Estimates for ideal, clean interfaces

{"compound": "MnPd(110) grown on Rh(111)", "method": "ML-r2SCAN+rVV10", "work of interfacial separation [J/m²]": 4.12}
{"compound": "RbI(110) grown on SrAl4O7(001)", "method": "ML-r2SCAN+rVV10", "work of interfacial separation [J/m²]": 0.69}